# Learned estimates of DFT results for materials that may not exist (not first-principles results)

Mo3Y on amorphous Al2O3 was studied in ML-r2SCAN meta-GGA (remark: a learned potential made the glass; this method failed a lab check), where its effective work function of the metal on the dielectric equals 3.48 eV. the Y11Hf16N28(20-25) surface (space group R-3m) was studied in ML-r2SCAN meta-GGA, where its surface energy per unit area equals 1.63 J/m^2. Within ML-r2SCAN meta-GGA, 41WO3–39TiO2–20SiO2 glass (mol%) (remark: a learned potential made the glass) is found to have a static relative permittivity of 12.0. K3Rb2Na4GdS6 (space group Pbam) was studied in ML-r²SCAN+rVV10, where its bulk modulus equals 28.4 GPa. the InGaP2(001)/NbRh interface was studied in ML-r²SCAN with HSE06 band edges (remark: this method failed a lab check), where its electron barrier height equals 0.76 eV. A neutral vacancy on the Ni sublattice (V_Ni) in LaNi4Sn2 (space group I4/mcm) (in the nickel-rich limit) was studied in ML-r2SCAN meta-GGA, where its formation energy equals 0.52 eV. ordered Zn0.75Cd0.25S (space group R3m) was studied in ML-HSE06 hybrid DFT, where its electronic part of the relative permittivity (ε_el) equals 5.15. the ZnO(0001)/Ho interface was studied in ML-r²SCAN with HSE06 band edges (remark: this method failed a lab check; 4f levels left out), where its electron barrier height equals 0.11 eV.